KTlLi2Cl6 (R-3) | ML-r2SCAN+rVV10 | hole mass: 5 m_e